Estimates, from a fitted model

For each compound: ML-estimated thermal conductivity [W/(m K)]; ML-estimated volume modulus [gigapascals]; ML-estimated linear thermal expansivity [10⁻⁶/K]; ML-estimated formation enthalpy [eV/atom]
Sn0.1Ge0.9Se | 0.91 33.6 14.3 -0.29
Eu3Na2Sn2Se8 | 0.94 29.3 15.8 -1.39
lithium aluminum disulfide (LiAlS2) | 10.4 50 9.0 -1.50
Li0.049AlH0.441O0.49F2.62 | 5.2 72 13.6 -3.45
K3BiF6 | 0.97 27.7 29.3 -2.72
V0.9Sb0.1Pt1.92 | 12.2 232 10.2 -0.39
Fe3Sb0.2P0.8 (I-4) | 5.0 152 11.6 -0.28
Ca2AlGaO5 | 3.77 145 9.5 -3.10